Values estimated by a neural network for possibly hypothetical materials.

| formula | theory | remark | electron barrier [eV] |
|---|---|---|---|
| hexagonal MoSe2 (0001) covered by monoclinic Ta2Se3 (10-1) | ML-r2SCAN+rVV10 with HSE06 band edges | this method failed a lab check | 0.68 |
| cubic SrTiO3 (110) covered by TiSi2 (021) (Cmcm), coincidence cell 3 | ML-r2SCAN+rVV10 with HSE06 band edges | this method failed a lab check | 0.07 |
| monoclinic CuNbO3 (110) covered by tetragonal Sn (100) | ML-r2SCAN+rVV10 with HSE06 band edges | this method failed a lab check | 0.34 |
| rhombohedral InSe (0001) covered by hexagonal close-packed Os (0001) | ML-r2SCAN+rVV10 with HSE06 band edges | this method failed a lab check | 0.10 |
| P63/mcm Ti5Si3(10-10) on R-3m Bi2Se3(0001) | ML-r2SCAN+rVV10 with HSE06 band edges | this method failed a lab check | -0.56 |
| cubic Rb2S (110) covered by face-centered cubic Au (111), coincidence cell 3 | ML-r2SCAN+rVV10 with HSE06 band edges | this method failed a lab check | 1.33 |
| cubic AlSb (110) covered by face-centered cubic Ag (110) | ML-r2SCAN+rVV10 with HSE06 band edges | this method failed a lab check | 1.06 |
| antiferroelectric PbZrO3 (100) covered by hexagonal AlB2 (10-12) | ML-r2SCAN+rVV10 with HSE06 band edges | this method failed a lab check | 1.68 |